# A fitted model's guesses for materials that may not exist

We ran ML-DFT (r2SCAN) on the AlN/a-ZrO$_2$ interface (remark: a learned potential made the glass) and found that its work of separation with slabs frozen at the interface geometry is 3.22 J/m².